Estimates for ideal, clean interfaces

With ML-predicted r²SCAN+rVV10, we obtain for I4$_1$md TaAs(001) covered by Fddd TiSi$_2$(010) a work of separation of 4.06 J/m². Calculations on Fd-3m Ca$_2$Ta$_2$O$_7$(110) covered by Fd-3m Gd$_2$Sn$_2$O$_7$(110) with ML-predicted r²SCAN+rVV10 yield a work of separation of 3.12 J/m². With ML-predicted r²SCAN+rVV10, we obtain for C2/m NbSb$_2$(20-1) covered by P-3m1 Ti$_2$O(01-11) a work of separation of 2.4 J/m². Calculations on Pnma YAlO$_3$(110) covered by P6$_3$/mmc Zn(0001) with ML-predicted r²SCAN+rVV10 (remark: this method failed a lab check: work of separation) yield a work of separation of 0.83 J/m². With ML-predicted r²SCAN+rVV10, we obtain for P-31m Ta$_2$N(11-2-1) covered by P6$_3$/mmc Tc(10-10) a work of separation of 5.05 J/m². Calculations on Pm-3m HoRh(111) covered by Fm-3m Co(100) with ML-predicted r²SCAN+rVV10 yield a work of separation of 3.44 J/m². Calculations on P6$_3$/mmc Zr$_3$Al$_3$C$_5$(0001) covered by Fm-3m Yb(111) with ML-predicted r²SCAN+rVV10 yield a work of separation of 2.11 J/m². Calculations on Fm-3m Li$_2$Te(110) covered by Fm-3m BaSe(100) with ML-predicted r²SCAN+rVV10 yield a work of separation of 0.39 J/m².